These calculated values have been blurred a little, so none is exact.

For the binding energy E_b (positive = bound) for (V_Hf–Liᵢ)′′′ formed from V_Hf′′′′ + Liᵢ• for a vacancy of Hf next to interstitial Li in monoclinic HfO2 (P21/c) (remark: the atom fills the vacancy; v_Hf(-4) may not be converged), the approximate r2SCAN value is 3.8 eV.
Approximate PBE0 binding energy E_b (positive = bound) for (Al_Hf–Nb_Hf)′′ formed from Al_Hf′ + Nb_Hf′ for Al on Hf's site next to Nb on Hf's site in monoclinic HfO2 (P21/c): 0.27 eV.
With the approximate PBE0 functional, the binding energy E_b (positive = bound) for (B_Al–V_N)••• formed from B_Al× + V_N••• for the B_Al-V_N complex in wurtzite AlN (remark: B_Al–v_N can rearrange into a lower defect) works out to about 2.21 eV.
At the approximate HSE06 level, the binding energy E_b (positive = bound) for (Mg_Si–Mg_Si)′′′′ formed from Mg_Si′′ + Mg_Si′′ for Mg on Si's site next to Mg on Si's site in beta-Si3N4 (P63/m) (remark: Mg_Si–Mg_Si(-4) may not be converged) is -2.63 eV.
Here the binding energy E_b (positive = bound) for (Fe_Ga–Li_Ga)•• formed from Fe_Ga• + Li_Ga• for the Fe_Ga-Li_Ga complex in monoclinic Ga₂O₃ is given by approximate HSE06 as 0.03 eV.
The entry for S on N's site next to a vacancy of B in BN (F-43m) (remark: S_N–v_B(0) has rearranged away from the named sites) records the approximate r2SCAN binding energy E_b (positive = bound) for (S_N–V_B)× formed from S_N• + V_B′ as about 3.84 eV.
The binding energy E_b (positive = bound) for (Si_Hf–W_Hf)′ formed from Si_Hf′ + W_Hf× that approximate r2SCAN assigns to the Si_Hf-W_Hf complex in monoclinic HfO₂ (P2₁/c) is 0.1 eV.
The approximate HSE06 prediction for the binding energy E_b (positive = bound) for (W_Mo–V_Mo)′ formed from W_Mo× + V_Mo′ of the W_Mo-V_Mo complex in 2H-MoS₂ is about 0.32 eV.
Applied to the In_Ga-Si_Ga complex in wurtzite GaN, approximate HSE06 gives the binding energy E_b (positive = bound) for E_F = E_v + E_g/2 as about 0.19 eV.
As for the V_C-Hᵢ complex in beta-SiC (remark: the atom fills the vacancy), the binding energy E_b (positive = bound) for (V_C–Hᵢ)••• formed from V_C•• + Hᵢ• with approximate r2SCAN comes out at 0.79 eV.
For a system consisting of Ge on Si's site next to Mg on Si's site in alpha-quartz SiO2 (P3221), the approximate HSE06 binding energy E_b (positive = bound) for (Ge_Si–Mg_Si)′ formed from Ge_Si× + Mg_Si′ is 0.24 eV.
Question: For Si on In's site next to interstitial H in bixbyite In2O3 (Ia-3), what is the binding energy E_b (positive = bound) for (Si_In–Hᵢ)•• formed from Si_In• + Hᵢ• in approximate r2SCAN? Answer: 0.26 eV.
Going by approximate HSE06, the binding energy E_b (positive = bound) for (Si_Hf–Ta_Hf)′′′′′′′ formed from Si_Hf′′ + Ta_Hf′′′′′ for Si on Hf's site next to Ta on Hf's site in HfO2 (Pca21) (remark: some electrons of Si_Hf–Ta_Hf(-7) may be the host's own; Si_Hf–Ta_Hf(-7) may not be converged; some electrons of Ta_Hf(-5) may be the host's own; Ta_Hf(-5) may not be converged) should be about -0.66 eV.
As for the Cu_Zn-S_O complex in wurtzite ZnO (P6₃mc) (remark: Cu_Zn–S_O can rearrange into a lower defect), the binding energy E_b (positive = bound) for (Cu_Zn–S_O)× formed from Cu_Zn× + S_O× with approximate HSE06 comes out at 0.1 eV.
